LaCoSi$_3$ (#107) by ML-r²SCAN, quasi-harmonic to first order => α$_V$/3 at 300 K (r2SCAN) 10.5 ppm/K
BiFeGe10O24 (Cmm2) by ML-r2SCAN => bulk modulus B$_0$ 235 GPa
Al0.1875Ga0.8125As/In0.0625Al0.5625Ga0.375As0.3125P0.6875 on GaAs(001) by ML-HSE06 + SOC (remark: this method failed a lab check) => CBO (In$_{0.0625}$Al$_{0.5625}$Ga$_{0.375}$As$_{0.3125}$P$_{0.6875}$ relative to Al$_{0.1875}$Ga$_{0.8125}$As) -0.09 eV
YCu3Sc2S6 (P31m), Sc migration by the vacancy mechanism, charge: 1, path: the easiest by ML-HSE06 on a learned potential's paths => activation barrier for hopping 1.39 eV
bilayer FeO(OH) by ML-r²SCAN+rVV10 (remark: this method failed a lab check) => ideal work of separation 0.912 J m⁻²
MnTi$_2$GeO$_6$ (#146) by ML-r2SCAN => formation energy -2.56 eV/atom
NaLa3Ga3Cu6O14 (C2/m) by ML-r2SCAN => formation energy -1.92 eV/atom
tetragonal RbN$_3$(112) on cubic AlP(100) by ML-r²SCAN+rVV10 with HSE06 band edges => VBO (RbN$_3$ relative to AlP) -2.06 eV